Estimated by a model fitted to DFT

diamond cubic Si, chromium interstitial next to a nitrogen substitutional by ML-DFT-HSE06 -> association energy for (N_Si-Cr_i)^+ formed from N_Si^0 + Cr_i^+ (energy released on pairing) 1.19 eV
2H-WSe2, fluorine interstitial next to a beryllium substitutional on tungsten by estimated DFT-HSE06 -> association energy for (Be_W-F_i)^- formed from Be_W^0 + F_i^- (energy released on pairing) 0.65 eV
beta-Ga2O3 (C2/m, no. 12), gallium self-interstitial next to a copper substitutional on gallium by surrogate DFT-HSE06 -> association energy for (Cu_Ga-Ga_i)^2+ formed from Cu_Ga^- + Ga_i^3+ (energy released on pairing) 2.5 eV
sinoite (Si2N2O), lithium substitutional on silicon next to an arsenic substitutional on nitrogen by surrogate DFT-HSE06 -> association energy for E_F at the VBM (energy released on pairing) 5.92 eV